These calculated values have been blurred a little, so none is exact

approximate HSE06 run on monoclinic HfO2 in P21/c, Lu on Hf's site next to N on O's site (remark: the host may rearrange around Lu_Hf–N_O(+1)) finished: binding energy E_b for Lu_Hf⁻¹ + N_O⁺² → (Lu_Hf–N_O)⁺¹ (energy released on pairing) = 0.53 eV
approximate HSE06 run on beta-silicon carbide, B–B defect pair (B_Si–B_Si) finished: binding energy E_b for B_Si⁻¹ + B_Si⁻¹ → (B_Si–B_Si)⁻² (energy released on pairing) = -0.6 eV
approximate HSE06 run on monoclinic zirconium dioxide in P2₁/c, #14, F–F defect pair (Fᵢ–F_O) (remark: F_O–F_i can rearrange into a lower defect) finished: acceptor ionization energy (0/-1) = 5.22 eV